Surrogate-model predictions

estimated r2SCAN+rVV10 predicts that Pnnm PtO2(010) covered by P-4m2 InGaP2(112) [zincblende (110)] has a work of separation of 2.67 J/m2.